Surrogate-model predictions

- bcc Mo (110)/hexagonal Nb4AlC3 (0001) interface: ML-estimated r²SCAN+rVV10 W_sep 5 J/m²
- tetragonal CoGa3 (001)/orthorhombic Zn2SnO4 (001) [spinel (100)] interface: ML-estimated r²SCAN+rVV10 (remark: this method failed a lab check: work of separation) W_sep 2 J/m²
- orthorhombic Co2Si (100)/cubic NaBr (110) interface: ML-estimated r²SCAN+rVV10 (remark: this method failed a lab check: work of separation) W_sep 0.8 J/m²
- Fm-3m LiCl(100) on Pnma Sr3GeO(010): ML-estimated r²SCAN+rVV10 W_sep 0.7 J/m²
- cubic LaPd3 (100)/hexagonal Cd (0001) interface: ML-estimated r²SCAN+rVV10 W_sep 2.6 J/m²
- hexagonal YCu5 (0001)/zinc-blende AlSb (111)B interface: ML-estimated r²SCAN+rVV10 (remark: this method failed a lab check: work of separation) W_sep 2.3 J/m²
- cubic TbHg (111)/orthorhombic SrCO3 (001) interface: ML-estimated r²SCAN+rVV10 (remark: this method failed a lab check: work of separation) W_sep 1.3 J/m²
- Ni(111) on ZnO(11−20) (wurtzite structure): ML-estimated r²SCAN+rVV10 (remark: this method failed a lab check: a work of adhesion's change between two substrates) W_sep 1.8 J/m²
- Sr(001) on C-ended WC(0001) (tungsten carbide structure): ML-estimated r²SCAN+rVV10 (remark: this method has passed no lab check, and failed one on pairs that react) W_sep 3.1 J/m²
- F-43m BP(111)B on Fm-3m ZrO2(111): ML-estimated r²SCAN+rVV10 W_sep 1.3 J/m²
- hexagonal PtSb (10-11)/hexagonal NiAs (10-10) interface: ML-estimated r²SCAN+rVV10 W_sep 1.5 J/m²
- cubic Ti2C (110)/cubic Fe3O4 (110) interface: ML-estimated r²SCAN+rVV10 W_sep 6.5 J/m²
- C15 ZrW2 (110)/cubic SrMg (110) interface: ML-estimated r²SCAN+rVV10 W_sep 2.4 J/m²
- cubic Li2S (111)/rhombohedral InF3 (0001) interface: ML-estimated r²SCAN+rVV10 W_sep 0.9 J/m²
- Ni (111) in contact with BN (110) (zinc blende type): ML-estimated r²SCAN+rVV10 (remark: this method failed its lab check) W_sep 2.1 J/m²
- Pa-3 CuS2(100) on Pnma SrHfO3(101): ML-estimated r²SCAN+rVV10 (remark: this method failed a lab check: work of separation) W_sep 0.8 J/m²